A fitted model's guesses for real and hypothetical materials (not calculations)

[ML-r2SCAN meta-GGA] crystalline Cr3Be on amorphous ZrO2 with 7 O/nm² between them (remark: a learned potential made the glass; this method failed a lab check): EWF = 4.4 eV
[ML-r2SCAN meta-GGA] amorphous Al2O3 covered by W3Ni (remark: a learned potential made the glass; this method failed a lab check): EWF = 4.1 eV
[ML-r2SCAN meta-GGA] crystalline Mo3NbC4 on amorphous SiO2 (remark: a learned potential made the glass; this method failed a lab check): EWF = 4.2 eV
[ML-r2SCAN meta-GGA] amorphous ZrO2 covered by crystalline HfWC2, with 4.5 interfacial O atoms per nm² (remark: a learned potential made the glass; this method failed a lab check): EWF = 3.7 eV
[ML-r2SCAN meta-GGA] amorphous HfSiO4 covered by Os3Mg (remark: a learned potential made the glass; this method failed a lab check): EWF = 3.9 eV
[ML-r2SCAN meta-GGA] amorphous HfSiO4 covered by crystalline Ta (remark: a learned potential made the glass; this method failed a lab check): EWF = 4.1 eV
[ML-r2SCAN meta-GGA] amorphous ZrO2 covered by crystalline MgTaN2, with 2 interfacial O atoms per nm² (remark: a learned potential made the glass; this method failed a lab check): EWF = 3.8 eV
[ML-r2SCAN meta-GGA] amorphous HfO2 covered by Hf3Pd (remark: a learned potential made the glass; this method failed a lab check): EWF = 3.5 eV